Output of a DFT surrogate for real and hypothetical materials (not first-principles results).

Crystal; Space group; Case; Theory; Result
lanthanum scandium oxide (LaScO3); Pnma; -; ML-r²SCAN, quasi-harmonic to first order; average linear CTE at 300 K (r2SCAN) 7.6 ppm/°C
Ru2K5N7; P-1; (010) surface, from the bulk band edges; ML-HSE06; VBM depth below vacuum 3.02 eV
Be2IrTi2; P4/mbm; -; ML-r2SCAN; shear modulus G 126 GPa
Cu8NiCo3; P3m1; -; ML-r2SCAN; K0 177 GPa